Properties predicted by machine learning for real and hypothetical materials (not first-principles results)

Ba3Zn2Sn7 in #65 | ML-r2SCAN | states at Fermi level with spin-orbit coupling: 0.392 per eV per atom